Crystal, Space group, Case, Method, Remark, Result
In (101) (I4/mmm)/Ga₂Se₃ (010) (Cc) interface, -, -, ML-r2SCAN+rVV10 with HSE06 band edges, this method failed a lab check, n-type SBH 0.96 eV
CdBeSe₂, I4̄2d, temperature: 300, ML-r2SCAN, -, "isotope-pure κph at T = 300 K, averaged over directions (BTE, r2SCAN) 7.6 W m-1 K-1"
SrCoO₂, Pnma, -, ML-HSE06, -, estimated bandgap energy 3.48 eV
CdSe, P63mc, "Ca on Cd's site, in the growth that favours it most", ML-r2SCAN+rVV10 with HSE06 band edges, further charges may be stable, defect formation enthalpy with the Fermi energy at midgap 0.57 eV
tungsten containing dissolved nitrogen at 900 kelvin, -, -, ML-r2SCAN, -, Gibbs free energy of grain boundary segregation -2.75 eV
Al3GaAs4, P4122, (211) surface, ML-r2SCAN+rVV10, -, specific surface energy 0.95 J/m2
crystalline RuTaN2 on amorphous HfSiO4 with 4.5 O/nm² between them, -, -, ML-r2SCAN, a learned potential made the glass; this method failed a lab check, EWF 5.28 eV
Zr₃FeSb(011) slab, Cmcm, -, ML-r2SCAN, -, workfunction 3.68 eV
GeSb₂S₄ bilayer, -, -, ML-r2SCAN+rVV10, this method failed a lab check, W_sep 0.304 J/m2
ZrMn2Pt7, R-3m, (0001) surface, ML-r2SCAN, -, specific surface energy 1.35 J/m2
Cs₅(BF₄)F₄, I4̄, -, ML-r2SCAN, -, high-frequency dielectric constant ε∞ 2.12
Ti, P6₃/mmc, isolated Zn solute atom, ML-r2SCAN, -, solution energy referenced to the solute's elemental chemical potential -0.25 eV